Crystal; Space group; Method; Remark; Net magnetic moment [μB per atom]
Fe2PdSn; P21/m; ML-DFT-r2SCAN; -; 1.422
Li2YBiO6; Pbcm; ML-DFT-r2SCAN; -; 0.000
monoclinic Cu2Si2O5; C2; ML-r2SCAN+U; -; 0.000
NdVO4; I41/amd; ML-DFT-HSE06; 4f moments left out; 0.000